{"formula": "hexagonal Be(0001)/cubic Ar(111) interface", "xc": "ML-r2SCAN+rVV10", "remark": "this method failed a lab check", "W_sep [J/m²]": 0.1}